Formula & Space group & Method & Average electron effective mass [mₑ] \\
\hline
Co1 Cs2 S4 V1 & Fddd & ML-r²SCAN+rVV10 & 7.1 \\
CuZn2GaS4 & I-42m & ML-r2SCAN & 0.204 \\